Rough figures, taken from calculations and perturbed at random

With approximate r2SCAN, we obtain for O-site F with an adjacent O vacancy in the +3 charge state in ZrO2 [P42/nmc] (tetragonal) (remark: The guest and the vacancy have formal charges of one sign, so they may repel, and be kept together only by the definition) a migration barrier (within the (0 0 1) plane) of 0.72 eV. With approximate HSE06, we obtain for a V_O vacancy beside an Y_Hf substitution in HfO2 [Pca21] a charge transition level (+2/+1) below the conduction band minimum of 5.89 eV. Calculations on N on O's site next to a vacancy of La in hexagonal La2O3 with approximate HSE06 (remark: N_O–v_La(+4) may not be converged; the host may rearrange around N_O(+7); N_O(+7) may not be converged; the host may rearrange around v_La(0)) yield a binding energy at E_F = the host's own trapped hole's level of 3.58 eV. With approximate HSE06, we obtain for the Ga_Ge-N_O pair in rutile GeO2 (remark: Ga_Ge–N_O(+3) has rearranged away from the named sites) a transition level above valence band (+3/-1) of 1.05 eV.